Properties predicted by machine learning for possibly hypothetical materials (not first-principles results)

Q: What does ML-r²SCAN+rVV10 give for amorphous Hf51Nb36La13 oxide (remark: a learned potential made the glass)?
A: The density is 7.09 g/cm³.

Task: estimate the ML-r²SCAN+rVV10 result for amorphous indium-germanium-tellurium-sulfur (32 at.% In, 17 at.% Ge, 25 at.% Te and 26 at.% S) (remark: a learned potential made the glass).
Answer: density 5.24 g/cm³

Task: estimate the ML-r²SCAN+rVV10 result for amorphous tin-germanium-selenium-sulfur (21 at.% Sn, 4 at.% Ge, 65 at.% Se and 10 at.% S) (remark: a learned potential made the glass).
Answer: density 4.49 g/cm³

Task: estimate the ML-DFT (r2SCAN) result for nickel-zirconium-boron metallic glass (54 at.% Ni, 31 at.% Zr and 15 at.% B) (remark: a learned potential made the glass).
Answer: density 7.65 g/cm³

Q: What does ML-r²SCAN+rVV10 give for amorphous arsenic-tellurium-selenium (12 at.% As, 53 at.% Te and 35 at.% Se) (remark: a learned potential made the glass)?
A: The density is 5.20 g/cm³.

Task: estimate the ML-r²SCAN+rVV10 result for a-Nb-Pb-Ti-Ge-O (cation ratio Nb:Pb:Ti:Ge = 51:36:9:4) (remark: a learned potential made the glass).
Answer: density 5.83 g/cm³

Task: estimate the ML-r²SCAN+rVV10 result for a-Ge₂₁.₅La₁₅.₆Al₅O₂₆.₁N₃₁.₉ (remark: a learned potential made the glass).
Answer: density 5.42 g/cm³

Task: estimate the ML-r²SCAN+rVV10 result for amorphous Zr47Ti29Hf24 oxide (remark: a learned potential made the glass).
Answer: density 6.08 g/cm³

Task: estimate the ML-r²SCAN+rVV10 result for amorphous Co61Bi39 oxynitride with 26% N (remark: a learned potential made the glass).
Answer: density 7.21 g/cm³

Q: What does ML-r²SCAN+rVV10 give for amorphous Li72Se28 oxide (remark: a learned potential made the glass)?
A: The density is 3.45 g/cm³.

Q: What does ML-DFT (r2SCAN) give for iron-zirconium-hafnium metallic glass (75 at.% Fe, 14 at.% Zr and 11 at.% Hf) (remark: a learned potential made the glass)?
A: The density is 8.58 g/cm³.

Q: What does ML-r²SCAN+rVV10 give for a-Si₂₂.₄Hf₁₂O₅₉N₆.₆ (remark: a learned potential made the glass)?
A: The density is 4.69 g/cm³.